Surrogate-model predictions

4H-silicon carbide [P6₃mc], Hf-N pair (Hf(Si)–Nᵢ)
functional: ML-estimated DFT-HSE06
E_bind for Hf(Si)[0] + Nᵢ[+1] → (Hf(Si)–Nᵢ)[+1] (positive if bound): 0.55 eV